Surrogate-model predictions

{"formula": "Cu3Al(021) grown on TiSe2(0001)", "xc": "estimated r2SCAN+rVV10", "work of separation [J/m²]": 0.96}
{"formula": "ZrMo2(111) grown on YFeO3(110)", "xc": "estimated r2SCAN+rVV10", "remark": "this method failed a lab check: work of separation", "work of separation [J/m²]": 3.5}
{"formula": "Os(0001) bonded to Sr-terminated SrVO3(001)", "xc": "estimated r2SCAN+rVV10", "remark": "this method has passed no lab check, and failed one on pairs that react", "work of separation [J/m²]": 1.25}
{"formula": "CoSi(110) grown on RuO2(100)", "xc": "estimated r2SCAN+rVV10", "work of separation [J/m²]": 3.47}
{"formula": "ScB12(100) grown on K3AuO(100)", "xc": "estimated r2SCAN+rVV10", "remark": "this method failed a lab check: work of separation", "work of separation [J/m²]": 1.13}
{"formula": "Al(111) grown on NbSi2(10-10)", "xc": "estimated r2SCAN+rVV10", "work of separation [J/m²]": 2.7}
{"formula": "Pt2B(0001) grown on RbH(100)", "xc": "estimated r2SCAN+rVV10", "remark": "this method failed a lab check: work of separation", "work of separation [J/m²]": 1.32}
{"formula": "P63/mmc Cr2AlC(0001) on Pm-3m LaMg(110)", "xc": "estimated r2SCAN+rVV10", "work of separation [J/m²]": 3.04}
{"formula": "trigonal SiO2(10-11) grown on Mg2Sn(110)", "xc": "estimated r2SCAN+rVV10", "work of separation [J/m²]": 2.3}
{"formula": "BaAgSb(10-12) grown on hexagonal BN(0001)", "xc": "estimated r2SCAN+rVV10", "work of separation [J/m²]": 0.31}
{"formula": "LaGa2(0001) grown on MgB2(10-11)", "xc": "estimated r2SCAN+rVV10", "work of separation [J/m²]": 1.97}
{"formula": "HfN(100) grown on CaF2(111)", "xc": "estimated r2SCAN+rVV10", "remark": "this method failed a lab check: work of separation", "work of separation [J/m²]": 1.11}